Estimates for ideal, clean interfaces

surrogate r2SCAN+rVV10 predicts that Fd-3m LaPt2(111) on P63/mmc Ta2GaC(0001) has a work of separation of 3.6 J/m².
surrogate r2SCAN+rVV10 predicts that the hexagonal Co(10-10)/body-centered tetragonal In(001) interface has a work of separation of 2.3 J/m².
surrogate r2SCAN+rVV10 gives R-3m KNdTe2(10-11) on P63/mmc SrAgP(10-10) a work of separation of 0.7 J/m².
surrogate r2SCAN+rVV10 gives Y2SiO5(001) covered by Al(111) (remark: this method failed a lab check: a work of adhesion's change between two substrates) a work of separation of 1 J/m².